# Values estimated by a neural network for real and hypothetical materials (not simulated directly)

As(01-12) contact to 1L-GaTe
functional: ML-r2SCAN+rVV10 with HSE06 band edges
remark: this method failed a lab check
n-SBH: 0.82 eV

AuSn2Sb2(100) slab (space group Pbam, No. 55)
functional: ML-r2SCAN meta-GGA
work function: 4.37 eV

Ca4MgTe5(01-12) slab (space group R-3m, No. 166), from the bulk band edges
functional: ML-r2SCAN+rVV10
ionization potential: 4.90 eV

Al3TiN4 (space group I4/mmm), (001) surface
functional: an ML model of the study of adsorption in HSE06 (starting from r2SCAN's structures)
energy of adsorption of CO from the Heyd–Scuseria–Ernzerhof (HSE06) functional: -0.83 eV

Fe(110)/cubic C(111), coincidence cell 2
functional: ML-r2SCAN+rVV10
remark: this method failed a lab check
work of separation: 6.15 J/m²

Ti3Tc2Al (space group Fd-3m), (110) surface
functional: ML-r2SCAN meta-GGA
surface energy: 2.22 J/m²

Zr3ScZn4Ir4 (space group P212121, No. 19)
functional: ML-r2SCAN meta-GGA
predicted band gap: 0.00 eV

Cu2CdSiSe2S2 (space group Fmm2)
functional: ML-r2SCAN meta-GGA
shear modulus of elasticity: 28.2 GPa